# Values estimated by a neural network

formula  functional  mass density [g/cm3]
amorphous Ge₀.₄₂Y₀.₃₉Sr₀.₁₉O₁.₆₁₅  an ML model of a learned potential  4.48
amorphous Si60Al26Y8La6 oxynitride with 16% N  an ML model of a learned potential  3.07